Surrogate-model predictions

{"formula": "2H-molybdenum disulfide", "case": "nickel at an interstitial site paired with a selenium atom occupying a sulfur lattice site", "xc": "ML-estimated DFT-HSE06", "binding energy (positive if they attract) (between neutral defects) [eV]": -0.04}
{"formula": "α-tin monoxide", "case": "tungsten atom occupying a tin lattice site paired with a gallium atom occupying a tin lattice site", "xc": "ML-predicted DFT-HSE06", "binding energy (positive if they attract) (Fermi level at the valence band's top) [eV]": 0.15}
{"formula": "4H-SiC", "sg": "P63mc", "case": "interstitial F next to interstitial Li", "xc": "surrogate DFT-HSE06", "binding energy (positive if they attract) (F_i(-1) + Li_i(+1) → F_i–Li_i(0)) [eV]": 1.09}
{"formula": "cuprous oxide (Cu2O)", "sg": "Pn-3m, cubic", "case": "chlorine at an interstitial site paired with chlorine at an interstitial site", "xc": "estimated DFT-HSE06", "binding energy (positive if they attract) (Cl_i(-1) + Cl_i(0) → Cl_i–Cl_i(-1)) [eV]": 0.87}
{"formula": "wurtzite gallium nitride", "sg": "P63mc, hexagonal", "case": "beryllium at an interstitial site paired with a zirconium atom occupying a gallium lattice site", "xc": "surrogate DFT-HSE06", "remark": "shallow levels aren't counted", "transition level above valence band (+3/+1) [eV]": 2.81}
{"formula": "ordered Hf0.5Zr0.5O2", "sg": "Pc, monoclinic", "case": "germanium atom occupying a hafnium lattice site paired with an aluminum atom occupying a zirconium lattice site, ordered alloy", "xc": "surrogate DFT-HSE06", "remark": "shallow levels aren't counted", "transition level below conduction band (+1/0) [eV]": 4.77}
{"formula": "germanium-I", "case": "substitutional titanium paired with substitutional sulfur", "xc": "ML-DFT-HSE06", "binding energy (positive if they attract) (between neutral defects) [eV]": 0.8}
{"formula": "polar orthorhombic hafnium oxide", "sg": "Pca21, orthorhombic", "case": "tungsten atom occupying a hafnium lattice site paired with an arsenic atom occupying a hafnium lattice site", "xc": "ML-DFT-HSE06", "remark": "shallow levels aren't counted", "transition level above valence band (-4/-5) [eV]": 5.45}
{"formula": "bixbyite indium oxide", "case": "gallium atom occupying an indium lattice site paired with an arsenic atom occupying an oxygen lattice site", "xc": "estimated DFT-HSE06", "binding energy (positive if they attract) (between neutral defects) [eV]": 0.77}
{"formula": "diamond-cubic carbon", "sg": "Fd-3m, cubic", "case": "diffusion of carbon-site gallium via carbon vacancies, neutral", "xc": "ML-predicted DFT-HSE06", "migration barrier [eV]": 9.43}
{"formula": "GeO2", "sg": "P3121", "case": "W migration by the interstitial mechanism, α-quartz, charge 0", "xc": "surrogate DFT-HSE06", "migration barrier [eV]": 1.62}
{"formula": "w-aluminum nitride", "case": "silicon atom occupying a nitrogen lattice site paired with an iron atom occupying an aluminum lattice site", "xc": "ML-DFT-HSE06", "binding energy (positive if they attract) (Fe_Al(0) + Si_N(0) → Fe_Al–Si_N(0)) [eV]": 1.32}
{"formula": "beta-silicon nitride", "case": "cadmium atom occupying a silicon lattice site paired with a barium atom occupying a silicon lattice site", "xc": "ML-predicted DFT-HSE06", "binding energy (positive if they attract) (between neutral defects) [eV]": 1.7}
{"formula": "diamond cubic Si", "sg": "Fd-3m", "case": "Sc on Si's site next to Sn on Si's site", "xc": "ML-DFT-HSE06", "remark": "shallow levels aren't counted", "transition level above valence band (+1/0) [eV]": 0.28}
{"formula": "zinc-blende aluminum arsenide", "sg": "F-43m, cubic", "case": "diffusion of aluminum-site silicon via aluminum vacancies, -2 charge state", "xc": "surrogate DFT-r2SCAN", "migration barrier [eV]": 2.33}
{"formula": "InGaZnO4", "sg": "P2/m", "case": "Al on In's site next to Li on In's site, an ordered alloy", "xc": "surrogate DFT-HSE06", "remark": "shallow levels aren't counted", "transition level above valence band (0/-1) [eV]": 0.82}